Estimates, from a fitted model

Each compound, then its ML-estimated Debye characteristic temperature [K]
Sr₂CuTe₀.₉₄W₀.₀₆O₆ = 390
Cu₂BaGeO₄ = 325
orthorhombic LaIrHf (space group Pnma) = 176
Sr₀.₆Ba₀.₄Fe₂As₂ = 286
Ni₀.₁₇Co₀.₆₈V₂Se₄ = 267
Be₂CO₄ = 731
CuGePt₂ = 236
orthorhombic GeRu₂ (space group Pnma) = 364